Estimated by a model fitted to DFT

PrH2(111)/Fe(110) by estimated r2SCAN+rVV10 => interfacial work of separation 2.75 J/m2
Cu2ZnGeSe4(001)/Ca2SnO4(010) by estimated r2SCAN+rVV10 => interfacial work of separation 1.14 J/m2
Fe(100)/InGaO3(0001) by estimated r2SCAN+rVV10 (remark: this method failed a lab check: work of separation) => interfacial work of separation 1.87 J/m2
Pt2Si(101)/ZrTe5(010) by estimated r2SCAN+rVV10 => interfacial work of separation 0.89 J/m2